Calculated results with some random noise added

crystal  symmetry  system  method  remark  result
sapphire (Al2O3)  -  pair made of a hydrogen interstitial and gallium incorporated on the aluminum sublattice  approximate HSE06  -  (+/-) thermodynamic transition level above the valence band edge 5.05 eV
4H-SiC  P63mc  B on Si's site next to interstitial O  approximate HSE06  B_Si–O_i(+1) can rearrange into a lower defect; B_Si–O_i can rearrange into a lower defect  (+/0) thermodynamic transition level above the valence band edge 0.88 eV